Neural-network predictions for possibly hypothetical materials

At the ML-r2SCAN+rVV10 level, amorphous Sn45In29Hf18W8 oxide (remark: a learned potential made the glass) shows a density of 7.22 g/cm³.
At the ML-r²SCAN level, the neutral point defect V_Se in Sn3Se4 (space group C2/m, No. 12) (Se-rich conditions) shows a defect formation energy of 1.28 eV.
According to ML-r²SCAN, Pt4Mn2La (space group I4/mmm, No. 139) has a shear modulus of 52 GPa.
At the ML-r2SCAN+rVV10 level, non-crystalline Ca66P34 (remark: a learned potential made the glass) shows a formation energy of -0.84 eV/atom.